## hexagonal actinium bromide (AcBr$_3$) (P6$_3$/mmc), (20-21) facet
ML-DFT-r2SCAN results
γ$_{surf}$: 0.2 J/m²

## monoclinic Sr$_2$C$_3$ (C2/m), (201) facet
ML-r2SCAN+rVV10 results
γ$_{surf}$: 0.8 J/m²